Estimates, from a fitted model

For each compound: ML-estimated incompressibility [GPa]; ML-estimated heat conductivity [W m⁻¹ K⁻¹]; ML-estimated melting temperature [kelvins]; ML-estimated elastic modulus [GPa]; ML-estimated polycrystalline shear modulus [GPa]
Be7Sc3 | 100 38 1600 170 71
VMo6Se8 | 60 1.8 1400 75 29.4
La2Pr | 28 9 1200 37.4 14.6
GeNd2O5 | 100 2.9 2100 129 49.9
Ga10Fe2Sc | 100 12 1000 151 59
MnGaPd | 100 19 1300 112 40.9
Hg2Ge6 | 56 12 550 63 24.1
CoS2O5 | 28 2.8 730 44.1 17.5
AlTe4O8 | 50 1.8 1100 88 36.6
Ba0.92Ni4Sb4.9Sn7.1 | 80 17 1100 110 43.0
Zr0.2Nb0.8B | 250 62 3200 461 193
LiLaSe2 | 44 1.7 1600 60 24.2
Ni2W3O | 320 12 1900 324 124
Zn4As3 | 63 2.1 1200 80 31.1
TeMoO4 | 48 2.3 930 64 24.9
MgZrO3 (magnesium zirconate) | 160 7.3 2300 239 93
YHS2 | 40 3.5 1100 49.8 19.3
MnNi6Se8 | 79 7.8 1100 85 32.8
Li2Gd3B5O13 | 120 2.9 1500 133 53
Tm0.25Pr0.75Zn | 54 11 1200 68 25.9
Zr0.9Sc0.1 (No. 225) | 80 13 1700 96 35.8
AlHC2O6 | 63 4.9 850 118 48.5
K3B2P3 | 21 3.3 980 25.5 10.0
Zr1.5Ti0.5FeN | 170 9 2000 231 89
Ru23B6 | 310 19 1900 335 124
Na2Cr0.5Mo0.5O4 | 45 2.3 1000 56 22.2
Y3Co5O12 (No. 230) | 190 8 2000 227 88
Li0.2K0.8NbBaO4 (No. 91) | 54 1.4 1500 66 25.6
Ca0.97Ti0.52Si1.45Ge0.05O5 (No. 15) | 130 2.7 1600 166 63
AuO | 80 8 1000 58 22.4
TaSe4 | 45 4.8 1200 65 25.7
OSnZr | 110 20 1800 132 53